## AgAlZrS4 in Imma
ML-r2SCAN results
highest LO frequency of the IR-active modes: 402 cm^-1

## KGeO3 in #4
ML-r2SCAN results
mass per unit volume: 3.16 g/cm³